Machine-learning estimates, not calculations

compound, symmetry, system, theory, remark, result
theta-alumina, -, oxygen-niobium pair (O_i–Nb_Al), estimated hybrid DFT (HSE06), shallow levels aren't counted, transition level above valence band (-1/-2) 5.6 eV
diamond (carbon), -, chlorine-sulfur pair (Cl_i–S_C), ML-estimated hybrid DFT (HSE06), -, binding energy (positive if they attract) (S_C(0) + Cl_i(-1) → S_C–Cl_i(-1)) 2.56 eV
monoclinic HfO2, P21/c, interstitial Ni next to interstitial O, ML-predicted hybrid DFT (HSE06), -, binding energy (positive if they attract) (Ni_i(0) + O_i(-2) → Ni_i–O_i(-2)) 0.53 eV
4H-silicon carbide, -, gallium-fluorine pair (GaSi–FSi), surrogate hybrid DFT (HSE06), -, binding energy (positive if they attract) (F_Si(+1) + Ga_Si(-1) → F_Si–Ga_Si(0)) 0.81 eV
diamond cubic Si, Fd-3m, Bi on Si's site next to interstitial Li, ML-predicted hybrid DFT (HSE06), -, binding energy (positive if they attract) (Bi_Si(0) + Li_i(+1) → Bi_Si–Li_i(+1)) -0.03 eV
m-zirconia, -, tellurium-aluminum pair (TeO–AlZr), surrogate hybrid DFT (HSE06), -, binding energy (positive if they attract) (Al_Zr(+1) + Te_O(+4) → Al_Zr–Te_O(+5)) 4 eV
GeO2, P42/mnm, "N migration by the interstitial mechanism, rutile, charge +3", ML-DFT (r2SCAN), -, migration barrier 1.47 eV
wurtzite GaN, P63mc, interstitial F next to interstitial Fe, surrogate hybrid DFT (HSE06), -, binding energy (positive if they attract) (F_i(-1) + Fe_i(+2) → F_i–Fe_i(+1)) 1.59 eV
wurtzite BeO, P63mc, Ge on Be's site next to interstitial H, estimated hybrid DFT (HSE06), shallow levels aren't counted, transition level above valence band (-1/-3) 8.77 eV
wurtzite AlN, P63mc, P on Al's site next to Sc on Al's site, ML-hybrid DFT (HSE06), shallow levels aren't counted, transition level above valence band (0/-2) 4.88 eV
GaAs (gallium arsenide), -, tungsten-chlorine pair (WGa–ClAs), ML-hybrid DFT (HSE06), -, binding energy (positive if they attract) (Fermi level at the valence band's top) -0.72 eV
α-quartz silica, "P3_221, No. 154", "nitrogen diffusing interstitially, q = +3", ML-estimated DFT (r2SCAN), -, migration barrier 1.33 eV